crystal, space group, method, remark, highest zone-center phonon [cm⁻¹]
Ir5Sb9O30, C2, ML-r2SCANh, without LO-TO splitting, 814
BeGeAs2, I-42d, ML-r2SCAN+rVV10, without LO-TO splitting, 550